BaNb2Bi2O9; ML-estimated low-frequency dielectric constant; 141
As2.25HP0.75C2; ML-estimated atomic volume Ω; 15.99 Å³/atom
Mn13Rh4La3; ML-estimated Debye temperature θ_D; 300 K
GdAl0.6Pd2.4B0.35; ML-estimated enthalpy of formation ΔH_f; -0.86 eV per atom